At the ML-r2SCAN shifted to the HSE06 gap level, orthorhombic Mg$_5$Sc$_5$TaN$_{10}$ (Cmc2$_1$) shows an optical anisotropy Δn in the long-wavelength limit of 0.07.
According to ML-r²SCAN, Zn9InBi2 (P4/mmm) has a lowest bare plasma energy over all polarisations of 6.8 eV.
At the ML-r2SCAN+SOC level, tetragonal Si$_{18}$F$_{16}$ (P4$_2$/m) shows a band gap E$_g$ including spin-orbit coupling (r2SCAN) of 1.8 eV.
At the ML-r²SCAN level, tetragonal Ac$_3$Ni$_2$Rh (P4/mmm) shows a product of electrical resistivity ρ and carrier mean free path λ of 15 ×10⁻¹⁶ Ω m².